Q: What does ML-r²SCAN, quasi-harmonic to first order give for Hf1 Mg1 Zn1 Zr1 (P4mm)?
A: The r²SCAN orientation-averaged coefficient of linear thermal expansion at room temperature is 10.8 10⁻⁶/K.

Task: estimate the ML-r²SCAN, quasi-harmonic to first order result for Mg2 N1 O2 Ti1 (I4/mmm).
Answer: r²SCAN orientation-averaged coefficient of linear thermal expansion at room temperature 9.2 10⁻⁶/K

Task: estimate the ML-r²SCAN, quasi-harmonic to first order result for Cr3 Cs8 F26 Rb3 Zn3 (P1).
Answer: r²SCAN orientation-averaged coefficient of linear thermal expansion at room temperature 25.8 10⁻⁶/K

Q: What does ML-r²SCAN+rVV10, quasi-harmonic to first order give for Ag14 As8 Cu2 S32 Sc21 U3 (R-3m)?
A: The r²SCAN orientation-averaged coefficient of linear thermal expansion at room temperature is 10.9 10⁻⁶/K.

Task: estimate the ML-r²SCAN, quasi-harmonic to first order result for Ge1 Hf1 O4 (P2/c).
Answer: r²SCAN orientation-averaged coefficient of linear thermal expansion at room temperature 5.3 10⁻⁶/K

Task: estimate the ML-DFT (r2SCAN) result for Ca1 Mg1 N2 Y9 Zr9 (P2/c).
Answer: direction-averaged coefficient of linear thermal expansion (CLTE) at room temperature 8.6 10⁻⁶/K

Q: What does ML-DFT (r2SCAN) give for Mg1 O4 Sc2 (Pbam)?
A: The direction-averaged coefficient of linear thermal expansion (CLTE) at room temperature is 9.6 10⁻⁶/K.

Task: estimate the ML-r²SCAN, quasi-harmonic to first order result for ScGdO3 (Pnma).
Answer: r²SCAN orientation-averaged coefficient of linear thermal expansion at room temperature 7.5 10⁻⁶/K

Task: estimate the ML-r²SCAN, quasi-harmonic to first order result for Ir1 Mo1 Si1 (Pmn21).
Answer: r²SCAN orientation-averaged coefficient of linear thermal expansion at room temperature 6.3 10⁻⁶/K

Q: What does ML-r²SCAN, quasi-harmonic to first order give for GaSi7Pt8 (Pmm2)?
A: The r²SCAN orientation-averaged coefficient of linear thermal expansion at room temperature is 8.6 10⁻⁶/K.

Q: What does ML-r²SCAN+rVV10, quasi-harmonic to first order give for Ba3 S3 Se1 Sn1 (R3m)?
A: The r²SCAN orientation-averaged coefficient of linear thermal expansion at room temperature is 13.4 10⁻⁶/K.

Task: estimate the ML-DFT (r2SCAN) result for Ho10Ti2Sn6C3 (I-42m).
Answer: direction-averaged coefficient of linear thermal expansion (CLTE) at room temperature 9.3 10⁻⁶/K

Q: What does ML-r²SCAN, quasi-harmonic to first order give for C1 Cu1 N2 (I-42d)?
A: The r²SCAN orientation-averaged coefficient of linear thermal expansion at room temperature is 7.9 10⁻⁶/K.

Q: What does ML-r²SCAN+U give for Gd2 Mo1 O6 (I41/acd)?
A: The direction-averaged coefficient of linear thermal expansion (CLTE) at room temperature is 10.3 10⁻⁶/K.

Q: What does ML-DFT (r2SCAN) give for C7 Ga8 Zr1 (R-3m)?
A: The direction-averaged coefficient of linear thermal expansion (CLTE) at room temperature is 7.1 10⁻⁶/K.

Task: estimate the ML-r²SCAN, quasi-harmonic to first order result for Au3 Ca2 In6 (P-62m).
Answer: r²SCAN orientation-averaged coefficient of linear thermal expansion at room temperature 18.7 10⁻⁶/K

Task: estimate the ML-r²SCAN, quasi-harmonic to first order result for Y7Ti8VN17 (C2/m).
Answer: r²SCAN orientation-averaged coefficient of linear thermal expansion at room temperature 8.8 10⁻⁶/K

Task: estimate the ML-r²SCAN, quasi-harmonic to first order result for Eu1 La1 N2 (R-3m).
Answer: r²SCAN orientation-averaged coefficient of linear thermal expansion at room temperature 10.5 10⁻⁶/K

Task: estimate the ML-r²SCAN, quasi-harmonic to first order result for Au1 Ru1 Ti1 (Pnma).
Answer: r²SCAN orientation-averaged coefficient of linear thermal expansion at room temperature 10.2 10⁻⁶/K

Task: estimate the ML-r²SCAN, quasi-harmonic to first order result for N4 Ta2 Zr3 (P63/mmc).
Answer: r²SCAN orientation-averaged coefficient of linear thermal expansion at room temperature 5.7 10⁻⁶/K

Task: estimate the ML-DFT (r2SCAN) result for Cs5 Ge2 S6 Te1 (P-1).
Answer: direction-averaged coefficient of linear thermal expansion (CLTE) at room temperature 29.2 10⁻⁶/K

Task: estimate the ML-r²SCAN, quasi-harmonic to first order result for Ru2 Sm5 Tl1 (P-6).
Answer: r²SCAN orientation-averaged coefficient of linear thermal expansion at room temperature 11.9 10⁻⁶/K

Task: estimate the ML-r²SCAN, quasi-harmonic to first order result for Ga1 Mn1 (P4/mmm).
Answer: r²SCAN orientation-averaged coefficient of linear thermal expansion at room temperature 17.2 10⁻⁶/K

Task: estimate the ML-r²SCAN, quasi-harmonic to first order result for Bi3 I1 O7 Ru1 (F-43m).
Answer: r²SCAN orientation-averaged coefficient of linear thermal expansion at room temperature 11.4 10⁻⁶/K

Task: estimate the ML-r²SCAN, quasi-harmonic to first order result for B2 Bi2 Cd4 Ge3 Mg2 (I-4c2).
Answer: r²SCAN orientation-averaged coefficient of linear thermal expansion at room temperature 12.0 10⁻⁶/K

Task: estimate the ML-DFT (r2SCAN) result for B3 AlSb.
Answer: direction-averaged coefficient of linear thermal expansion (CLTE) at room temperature 4.7 10⁻⁶/K

Task: estimate the ML-DFT (r2SCAN) result for C4 Sc2 Ta1 W1 (P2/m).
Answer: direction-averaged coefficient of linear thermal expansion (CLTE) at room temperature 6.5 10⁻⁶/K

Task: estimate the ML-r²SCAN, quasi-harmonic to first order result for Ce1 Mo1 O6 Pa1 (P-31c).
Answer: r²SCAN orientation-averaged coefficient of linear thermal expansion at room temperature 5.4 10⁻⁶/K

Q: What does ML-r²SCAN, quasi-harmonic to first order give for Mg5 Pd4 Zr1 (P4/mmm)?
A: The r²SCAN orientation-averaged coefficient of linear thermal expansion at room temperature is 15.4 10⁻⁶/K.

Q: What does ML-r²SCAN, quasi-harmonic to first order give for Ba3 N1 Nb5 O14 (P2)?
A: The r²SCAN orientation-averaged coefficient of linear thermal expansion at room temperature is 8.6 10⁻⁶/K.

Task: estimate the ML-r²SCAN+rVV10 result for CsMnInTe3 (C2/c).
Answer: direction-averaged coefficient of linear thermal expansion (CLTE) at room temperature 16.9 10⁻⁶/K

Task: estimate the ML-DFT (r2SCAN) result for B1 Gd1 O3 (Cmcm).
Answer: direction-averaged coefficient of linear thermal expansion (CLTE) at room temperature 7.2 10⁻⁶/K